Surrogate-model predictions

Formula, Symmetry, System, Functional, Remark, Result
α-Al2O3, R-3c, C on O's site next to interstitial Cu, estimated HSE06, shallow levels aren't counted, transition level above valence band (+3/+1) 2.27 eV
monoclinic HfO2, P21/c, Cu interstitial paired with a H atom at an interstitial site, ML-estimated HSE06, -, binding energy evaluated at the conduction band's bottom 0.15 eV